Surrogate-model predictions

estimated HSE06 run on Cu2O, interstitially diffusing W in the 0 charge state, cuprite finished: hopping barrier for long-range diffusion = 1.07 eV
ML-HSE06 run on zinc-blende GaP, mobile interstitial Ge in charge state 0 finished: activation energy for migration = 0.73 eV
surrogate r2SCAN run on ZrSiO4, Hf_i [+4], zircon-type finished: long-range migration barrier = 1.14 eV
ML-predicted r2SCAN run on rhombohedral YOF, Ti interstitial in the +4 charge state finished: migration barrier = 2.21 eV
ML-estimated HSE06 run on LaAlO3, Ge(i)^+2, rhombohedral finished: migration barrier = 1.52 eV
ML-r2SCAN run on ZnS, Pt(i)^+2, zinc-blende finished: kinetic barrier to long-range diffusion = 0.92 eV
ML-estimated HSE06 run on AlN (space group P63mc), interstitial oxygen diffusion, wurtzite, charge +2 finished: activation energy for migration = 2.35 eV
ML-estimated r2SCAN run on MoS2 (space group P63/mmc), interstitial Be atom, q = 0, bulk 2H finished: activation energy for migration = 0.96 eV
surrogate r2SCAN run on C, vacancy-assisted As on C sites (with V_C) in charge state -2, diamond-cubic finished: migration barrier = 7.45 eV
ML-estimated HSE06 run on GeO2 (space group P42/mnm), C on the Ge site paired with a Ge vacancy carrying total charge -4, rutile finished: energy barrier for diffusion (excluding formation) = 2.74 eV
estimated r2SCAN run on β-Ga2O3, +3 state of interstitial Nb finished: long-range migration barrier = 1.17 eV
ML-estimated r2SCAN run on SiC (space group P63mc), Sn migration by the interstitial mechanism, 4H, charge +4 finished: long-range migration barrier = 3.55 eV
ML-predicted r2SCAN run on hcp Ti, Se substituting Ti and migrating via a Ti vacancy finished: long-range migration barrier = 1.06 eV
ML-r2SCAN run on fcc Ir, F atom at an interstitial site finished: diffusion barrier = 1.16 eV
surrogate r2SCAN run on ZnSe (space group F-43m), C substituting Se and migrating via a Se vacancy [+2], zinc-blende finished: energy barrier for diffusion (excluding formation) = 1.64 eV
surrogate r2SCAN run on In2O3 (space group Ia-3), migration of interstitial Ti, bixbyite, charge +2 finished: migration barrier = 1.58 eV
surrogate r2SCAN run on orthorhombic NiSi, In on Si moving with a neighbouring V_Si finished: migration barrier = 1.94 eV
estimated r2SCAN run on tetragonal ZrO2, mobile interstitial Pd in charge state +2 finished: activation energy for migration = 2.19 eV
ML-estimated r2SCAN run on zinc-blende BAs, H on interstitial sites with charge +1 finished: diffusion barrier = 0.74 eV
surrogate r2SCAN run on wurtzite GaN, Nb_Ga-V_Ga pair with charge -1 finished: kinetic barrier to long-range diffusion = 2.64 eV
surrogate HSE06 run on HfO2, interstitial Ti atom carrying total charge +1, monoclinic finished: diffusion barrier = 2.73 eV
estimated HSE06 run on TiO2 (space group P42/mnm), interstitial hafnium diffusion, rutile, charge +2 finished: rate-limiting migration barrier = 1.99 eV
surrogate HSE06 run on garnet Y3Al5O12, Ta in interstitial configuration, q = +2 finished: energy barrier for diffusion (excluding formation) = 1.29 eV
ML-predicted r2SCAN run on wurtzite BeO, W interstitial with charge +2 finished: diffusion barrier = 2.3 eV